Estimates, from a fitted model

For each compound: ML-estimated energy gap [electron volts]; ML-estimated formation enthalpy per atom [eV/atom]; ML-estimated total thermal conductivity [W/(m K)]
Al₀.₈₂Ga₀.₁₈As₀.₅₃₃Sb₀.₄₆₇ = 1.5, -0.41, 9.6
NaLiCdSe2 = 2.1, -1.09, 1.51
KNa8In3As6 = 1.0, -0.54, 1.21
PrBP₁.₉₉I₀.₀₁O₈ = 7.5, -3.01, 3.04
TbVS₂O₈ = 2.7, -2.27, 2.33
LiBS2 (R-3c) = 3.7, -0.93, 6.1
Ag₃P₀.₇As₀.₃S₄ = 2.1, -0.24, 0.304
AlP₀.₀₃N₀.₉₇ = 5.7, -1.61, 55
Al₂Pb₂S₅ (No. 92) = 2.4, -0.97, 0.83
Ba₃FeO₄ = 2.0, -2.57, 1.55
LaNi₀.₆Zn₀.₄AsO = 0.53, -2.03, 2.34
Ti0.1TePb0.9 = 0.32, -0.39, 1.02
Ag₃OBr₀.₄₆I₀.₅₄ = 1.2, -0.32, 0.370
Rb₂DyCs₃O₄ = 3.1, -1.94, 0.73
MnSb1.94Bi0.06F12 = 4.1, -2.47, 1.58
Rb₃Ta₂FO₁₁ = 4.3, -1.97, 0.91
Li₄.₃Ga₀.₇TeO₆ = 4.7, -2.06, 2.52
YbErO₃ = 4.5, -3.87, 3.73
SrOF (No. 12) = 4.8, -3.25, 2.71
Ga₃Ge₀.₇Si₀.₃Ag₃Se₈ = 1.9, -0.50, 0.485
Ba1.6Sr0.4DyRuO6 = 1.3, -2.77, 2.31
In₀.₉Ga₀.₁As (No. 216) = 0.49, -0.29, 8.7
SiAgAsS (R3m) = 1.8, -0.31, 1.19
InAlMgS₀.₆Se₃.₄ = 2.9, -1.08, 1.45
MgTe₀.₉₄Se₀.₀₆ = 3.4, -1.10, 4.61
Yb0.99Sm0.01O = 0.23, -3.22, 2.93
Rb3SbO3 (P213) = 3.6, -1.67, 0.89
Tl₂SeBr₆ = 2.0, -0.54, 0.472
Cu₁.₂Tl₀.₈ZnGeSe₄ = 1.5, -0.47, 0.71
Y3In0.2Al0.8S6 (Cmc21) = 3.0, -2.09, 1.53
Na₂GeS₃ = 3.2, -1.02, 1.61
K2Ce4Ag4Se9 = 1.7, -1.48, 0.84